| formula | symmetry | case | functional | remark | result |
|---|---|---|---|---|---|
| cubic Si | Im$\bar{3}$m, no. 229 | Mo in dilute solid solution | ML-r2SCAN | - | E$_{sol}$ relative to the pure solute element 0.90 eV |
| amorphous Y51Hf49 oxide | - | - | ML-r2SCAN | a learned potential made the glass | static relative permittivity 19.1 |
| trigonal ScCrTeO$_6$ | P$\bar{3}$1c, no. 163 | neutral oxygen vacancy (V$_{O}$), O-rich chemical potentials | ML-r²SCAN+U | - | formation enthalpy 3.47 eV |
| In$_{0.1875}$Ga$_{0.8125}$As/GaAs$_{0.3125}$P$_{0.1875}$Sb$_{0.5}$ interface on a (001) InP substrate | - | - | ML-HSE06 + SOC | this method failed a lab check | conduction-band offset (GaAs$_{0.3125}$P$_{0.1875}$Sb$_{0.5}$ minus In$_{0.1875}$Ga$_{0.8125}$As) 0.46 eV |
| Rh2In3Sb | Fmm2 | In migration by the vacancy mechanism, path: the easiest | ML-r²SCAN on a learned potential's paths | - | migration energy ΔE$_m$ 0.74 eV |
| PbTiO$_3$/LaScO$_3$ interface on a (001) K$_{0.5}$Ag$_{0.5}$Ta$_{0.75}$Sb$_{0.25}$O$_3$ substrate | - | - | an ML model of a dielectric-dependent hybrid + SOC | this method failed a lab check | valence-band offset (PbTiO$_3$ minus LaScO$_3$) 1.05 eV |
| orthorhombic Mg$_8$Zr$_6$Ga$_5$Tc$_3$ | Amm2, no. 38 | - | ML-r²SCAN+rVV10 | - | estimated band gap 0.00 eV |
| rhombohedral Bi$_3$O$_3$S | R$\bar{3}$, no. 148 | oxygen vacancy diffusion, path: the easiest | ML-r²SCAN on a learned potential's paths | - | migration energy ΔE$_m$ 0.78 eV |
| Si$_{0.21875}$Ge$_{0.75}$Sn$_{0.03125}$/Ge interface on a (110) InP substrate | - | - | ML-HSE06 + SOC | this method failed a lab check | conduction-band offset (Ge minus Si$_{0.21875}$Ge$_{0.75}$Sn$_{0.03125}$) -0.09 eV |
| tetragonal Sc$_2$Ni$_2$Sn | P4/mbm, no. 127 | - | ML-r²SCAN, quasi-harmonic to first order | - | r²SCAN orientation-averaged coefficient of linear thermal expansion at room temperature 12.9 ×10⁻⁶ K⁻¹ |
| In$_{0.375}$Ga$_{0.625}$As/CdS$_{0.9375}$Te$_{0.0625}$ interface on a (110) Ge substrate | - | - | ML-HSE06 + SOC | this method failed a lab check | valence-band offset (In$_{0.375}$Ga$_{0.625}$As minus CdS$_{0.9375}$Te$_{0.0625}$) 1.14 eV |
| In$_{0.5}$Ga$_{0.5}$P/ZnS$_{0.5}$Se$_{0.3125}$Te$_{0.1875}$ interface on a (001) Si$_{0.03}$Ge$_{0.97}$ substrate | - | - | ML-HSE06 + SOC | this method failed a lab check | valence-band offset (In$_{0.5}$Ga$_{0.5}$P minus ZnS$_{0.5}$Se$_{0.3125}$Te$_{0.1875}$) 0.23 eV |
| orthorhombic Li$_3$Zn$_{11}$Pd$_3$S$_2$ | Pbam, no. 55 | - | ML-r²SCAN, quasi-harmonic to first order | - | r²SCAN orientation-averaged coefficient of linear thermal expansion at room temperature 20.0 ×10⁻⁶ K⁻¹ |
| 2L-PtTe | - | - | ML-r²SCAN+rVV10 | this method failed a lab check | interlayer separation energy 0.712 J/m2 |
| cubic CaOsNiH$_4$ | P2$_1$3, no. 198 | - | ML-HSE06 | - | estimated band gap 2.04 eV |
| hexagonal Nb$_3$Mo$_2$Ge$_3$C | P6$_3$/mcm, no. 193 | - | ML-r2SCAN | - | heat of formation -0.40 eV per atom |